orthorhombic Co₂Ni₃Pt₃ in #47 | ML-r2SCAN | shear modulus 101 GPa